Surrogate-model predictions

compound & method & remark & result \\
\hline
L21 Co2MnAl(111) covered by fcc Ac(111) & ML-predicted r2SCAN+rVV10 & - & work of separation (WoS) 3.39 J/m² \\
P42/mnm SnO2(110) on Fd-3m Ge(111) & ML-predicted r2SCAN+rVV10 & - & work of separation (WoS) 1.75 J/m² \\
Pb(001) on NbC(001) (rock salt structure) & ML-predicted r2SCAN+rVV10 & this method has passed no lab check, and failed one on pairs that react & interfacial cleavage energy 0.91 J/m² \\
fcc Pd(100) covered by rhombohedral Pd20Te7(11-20) & ML-predicted r2SCAN+rVV10 & - & work of separation (WoS) 2.85 J/m² \\
monoclinic CuAl(001) covered by Heusler Co2MnSn(100) & ML-predicted r2SCAN+rVV10 & - & work of separation (WoS) 3.98 J/m² \\
orthorhombic BaAg2(011) covered by bcc Cr(100) & ML-predicted r2SCAN+rVV10 & - & work of separation (WoS) 1.46 J/m² \\
PbF2(110) with a Ta(110) overlayer & ML-predicted r2SCAN+rVV10 & this method failed a lab check: a work of adhesion's change between two substrates & interfacial cleavage energy 1.6 J/m² \\
rutile-structured TiO2(100) with a Cu(001) overlayer & ML-predicted r2SCAN+rVV10 & this method failed a lab check: a work of adhesion's change between two substrates & interfacial cleavage energy 0.92 J/m² \\
anatase-structured TiO2(001) with a Ga(010) overlayer & ML-predicted r2SCAN+rVV10 & this method failed a lab check: a work of adhesion's change between two substrates & interfacial cleavage energy 0.7 J/m² \\
rhombohedral Sb2Te2Se(0001) covered by orthorhombic Ag2BaSnS4(100) & ML-predicted r2SCAN+rVV10 & - & work of separation (WoS) 0.29 J/m² \\
orthorhombic BaZnOS(010) covered by cubic Na2Se(111) & ML-predicted r2SCAN+rVV10 & - & work of separation (WoS) 0.27 J/m² \\
cubic Pd3Sn(111) covered by hexagonal HfB2(0001) & ML-predicted r2SCAN+rVV10 & - & work of separation (WoS) 4.37 J/m² \\